Rough figures, taken from calculations and perturbed at random

[approximate DFT-HSE06] monoclinic HfO2, pair made of La incorporated on the Hf sublattice and Nb incorporated on the Hf sublattice: (2+/+) defect level above the top of the valence band = 0.02 eV
[approximate DFT-HSE06] beta-Si3N4, pair made of C incorporated on the N sublattice and Ti incorporated on the Si sublattice: (0/-) defect level above the top of the valence band = 1.55 eV
[approximate DFT-HSE06] GaN, pair made of C incorporated on the Ga sublattice and In incorporated on the Ga sublattice: (2+/+) defect level above the top of the valence band = 0.55 eV
[approximate DFT-HSE06] corundum (Al2O3), pair made of Y incorporated on the Al sublattice and Zr incorporated on the Al sublattice: (+/0) defect level above the top of the valence band = 6.18 eV